Surrogate-model predictions

crystal, theory, remark, work per unit area to separate the interface into two free surfaces [J m-2]
V2AlC(0001) deposited on K2Se(111), ML-r2SCAN+rVV10, this method failed a lab check: work of separation, 0.4
K2PtCl6(111) deposited on hexagonal MoTe2(0001), ML-r2SCAN+rVV10, -, 0.3